Estimated by a model fitted to DFT

| formula | functional | remark | result |
|---|---|---|---|
| Os (10-11)/SrPd2 (111) | ML-r²SCAN+rVV10 | - | interface separation energy 3.05 J m⁻² |
| Ti (10-11)/TbHg (111) | ML-r²SCAN+rVV10 | - | interface separation energy 2.98 J m⁻² |
| Ta2N (0001)/B6O (10-11) | ML-r²SCAN+rVV10 | this method failed a lab check: work of separation | interface separation energy 4.85 J m⁻² |
| YPd3 (111)/ScPO4 (100) | ML-r²SCAN+rVV10 | this method failed a lab check: work of separation | interface separation energy 0.96 J m⁻² |
| SrSn (001)/KInTe2 (211) | ML-r²SCAN+rVV10 | this method failed a lab check: work of separation | interface separation energy 0.72 J m⁻² |
| ScNi2 (100)/Nb4N5 (001) | ML-r²SCAN+rVV10 | - | interface separation energy 3.7 J m⁻² |
| P63/mmc Os(10-10) on C2/m Ni3Sn4(20-1) | ML-r²SCAN+rVV10 | - | interface separation energy 3.71 J m⁻² |
| Ir3Si4 (100)/LuS (100) | ML-r²SCAN+rVV10 | - | interface separation energy 2.33 J m⁻² |
| Fd-3m HfMo2(110) on P63/mmc Ti2GaC(10-10) | ML-r²SCAN+rVV10 | - | interface separation energy 3.53 J m⁻² |
| YZn (100)/Zr2Se (110) | ML-r²SCAN+rVV10 | - | interface separation energy 2.72 J m⁻² |
| LaRh (010)/TaB2 (10-11) | ML-r²SCAN+rVV10 | - | interface separation energy 2.43 J m⁻² |
| Al3Sc (111) on a lithium niobate-structured LiTaO3 (11−20) substrate | ML-r²SCAN+rVV10 | this method failed a lab check: a work of adhesion's change between two substrates | work of interfacial separation per unit area 1.54 J m⁻² |
| P63/mmc CrSb(10-10) on Pm-3m FeCo(110) | ML-r²SCAN+rVV10 | - | interface separation energy 3.34 J m⁻² |
| NiSb2 (010)/Nb21S8 (110) | ML-r²SCAN+rVV10 | - | interface separation energy 2.94 J m⁻² |
| TiH2 (101)/Zn2PN3 (100) | ML-r²SCAN+rVV10 | this method failed a lab check: work of separation | interface separation energy 1.53 J m⁻² |
| LiZn (110)/rhombohedral InSe (0001) | ML-r²SCAN+rVV10 | this method failed a lab check: work of separation | interface separation energy 0.52 J m⁻² |